None of the values below was calculated or measured; each is a machine-learned estimate of what the named method would yield. Some random noise has been added.

In the case of Au(001) on Hf-ended orthorhombic perovskite-type SrHfO3(101) with 0.88 ML of F between them (remark: this method failed a lab check: a work of adhesion's change between two substrates), the relaxed separation energy per unit area from ML-estimated r2SCAN+rVV10 is 2.2 J/m2.
The ML-estimated r2SCAN+rVV10 functional places the relaxed separation work for the interface between Ta(110) and wurtzite-type AlN(11-20) containing 3.1 Al atoms per square nanometre (remark: this method failed its lab check) at 2.5 J/m².
Using ML-estimated HSE06, we find that the binding energy (cost of moving the two defects far apart, all species neutral) for the Na interstitial and S on the O sublattice in adjacent positions in the α-Al2O3 lattice is 0.1 eV.
Going by ML-estimated r2SCAN, the segregation energy (minimum dopant energy over interface sites minus its energy within the semiconductor) for a substitutional Ga atom at the boundary between Si(111) and a film of LaGe (remark: an idealized interface) should be about -0.4 eV.
As for Pt(111) on IrO2(110) (rutile structure) with 8.8 atoms of Cl per square nanometre between them (remark: not checked against measurements), the relaxed interfacial work of separation with ML-estimated r2SCAN comes out at about 0.7 J/m2.
The ML-estimated HSE06 data give the cluster binding energy (isolated neutral vacancy and dopants minus the neutral cluster) for the Mg2Te2V complex in Si (Fd-3m) as 8.8 eV.
The ML-estimated HSE06 vacancy-dopant cluster binding energy (amount by which the neutral cluster lies below all its isolated neutral parts) for a single Zn2SeV defect in Ge (Fd-3m) is 4.3 eV.
ML-estimated HSE06 puts the total binding energy (fully separated minus clustered, neutral charge states throughout) for a vacancy whose nearest neighbours include one Be and three P in germanium at 5.1 eV.
For a single C atom replacing Si located at the Si(111)/Yb3Ge5 boundary (remark: an idealized interface), we find the ML-estimated r2SCAN dopant segregation energy (best interface site relative to the semiconductor interior, negative if the interface is preferred) to be -0.6 eV.
According to ML-estimated r2SCAN+rVV10, the relaxed work of adhesion for Cu(001) in contact with shcherbinaite-type V2O5(001) across an interface containing 9.8e14 H atoms per square centimetre (remark: this method failed a lab check: a work of adhesion's change between two substrates) equals 0.6 J/m2.
Checked the ML-estimated r2SCAN film-substrate work of separation (including relaxation, with the impurity remaining on the surface where it is more stable) for Ir(111) on tetragonal zirconia-type HfO2(101) with 11.1 atoms of B per square nanometre between them (remark: not checked against measurements) and got 2.28 J/m².
